| Compound | Symmetry | Case | Theory | Remark | Transition level below conduction band (0/-1) [eV] |
|---|---|---|---|---|---|
| ordered AgInTe0.5S1.5 | C2 | S-site vacancy | ML-HSE06 | further charges may be stable | 0.0 |
| Cu2WS4 | I-42m | N on S's site | ML-r2SCAN+rVV10 with HSE06 band edges | further charges may be stable | 1.5 |
| As2Te3 | I213 | As-site vacancy | ML-HSE06 | further charges may be stable | 0.7 |
| BeTe | F-43m | V on Be's site | ML-HSE06 | further charges may be stable | 0.3 |
| scheelite-type CaSeO4 | - | F substituting for O | ML-r2SCAN with HSE06 band edges | further charges may be stable | 2.9 |
| BaSi2O5 | C2/c | N substituting for O | ML-HSE06 | further charges may be stable | 4.0 |
| MgAl2SiN4 | I-42m | C substituting for N | ML-r2SCAN with HSE06 band edges | further charges may be stable | 2.1 |
| ordered LiGaTe0.5S1.5 | C2 | Sc substituting for Ga | ML-DD-RSH-CAM | further charges may be stable | 0.3 |
| GaAl4Sb5 | Imm2 | Ni on Al's site | ML-r2SCAN+rVV10 with HSE06 band edges | further charges may be stable | 1.3 |
| Cs2Pb2Se3 | P213 | I substituting for Se | ML-r2SCAN with HSE06 band edges | further charges may be stable | 0.3 |
| YMgPO | R-3m | Mg-site vacancy | ML-r2SCAN with HSE06 band edges | further charges may be stable | 2.1 |
| ordered WSe0.5S1.5 | Pm | P substituting for S | ML-HSE06 | further charges may be stable | 1.4 |